Machine-learning estimates (not simulated directly)

formula & symmetry & theory & result \\
\hline
NiNb$_{2}$O$_{4}$ & Pbcm, No. 57 & ML-r2SCAN meta-GGA & electronic dielectric constant 11.1 \\
BiAlS$_{3}$ & Ama2, No. 40 & ML-r2SCAN and r2SCAN+rVV10 & electronic dielectric constant 6.37 \\
SrSiNb$_{2}$O$_{8}$ & C2/c, No. 15 & ML-r2SCAN meta-GGA & electronic dielectric constant 3.93 \\
Zn$_{2}$Ti$_{3}$O$_{8}$ & P6$_{3}$mc, No. 186 & ML-r2SCANh & electronic dielectric constant 4.80 \\
Cs4PdS2Cl2 & Cmmm & ML-r2SCAN meta-GGA & optical dielectric constant calculated with r2SCAN 3.65 \\
Tl$_{2}$Mg$_{12}$Cd$_{4}$InAlSe$_{18}$ & Pm, No. 6 & ML-r2SCAN meta-GGA & optical dielectric constant calculated with r2SCAN 5.29 \\
lithium metasilicate & Immm, No. 71 & ML-r2SCAN meta-GGA & optical dielectric constant calculated with r2SCAN 2.92 \\
mercury gallium selenide & I$\bar{4}$, No. 82 & ML-r2SCANh & electronic dielectric constant 7.08 \\